Estimates for ideal, clean interfaces

* Pmmn Ag3Sn(001) on C2/c Bi2Ti4O11(100): estimated r²SCAN+rVV10 (remark: this method failed a lab check: work of separation) W_sep 0.31 J/m2
* Fm-3m ScSb(100) on Fm-3m Co2FeAl(110): estimated r²SCAN+rVV10 W_sep 2.16 J/m2